Estimates, from a fitted model

# ML-estimated band gap [eV]; ML-estimated enthalpy of formation from the elements [eV/atom]; ML-estimated thermal conductivity [W m⁻¹ K⁻¹]
OS$_{3}$W$_{2}$ = 1.96 -1.07 35
GaNa$_{4}$O$_{6}$Sb = 3.99 -2.00 2.9
AsRb3SSe3 = 2.12 -0.98 0.59
BaIn$_{3.96}$P$_{0.04}$Se$_{7}$ = 2.09 -0.94 0.54
BCsO$_{12}$Si$_{5}$ = 7.75 -3.01 2.4
Cd$_{0.5}$Hg$_{0.5}$Te = 0.38 -0.32 1.3
Mn2SWO7 = 3.30 -1.95 1.9
Ge$_{3}$HgRb$_{2}$Te$_{8}$ = 1.12 -0.40 0.47
Bi$_{6}$Br$_{30}$Cs$_{9}$Eu = 2.24 -1.43 0.27
Na$_{0.05}$Li$_{2.95}$AsO$_{4}$ = 5.97 -2.19 4.5
Na0.25Cs0.75SmGeSe4 = 2.21 -1.31 0.70
Rb$_{0.15}$K$_{1.85}$FeC$_{4}$O$_{4}$ = 2.99 -1.09 2.9
Bi$_{2}$ClInO$_{4}$ = 2.40 -1.51 2.1
F2 (P63/mmc) = 6.33 -0.22 2.5
In$_{2}$K$_{2}$S$_{6}$Si = 3.26 -1.09 1.1
Mg$_{4}$O$_{9}$P$_{2}$ = 8.04 -3.05 5.2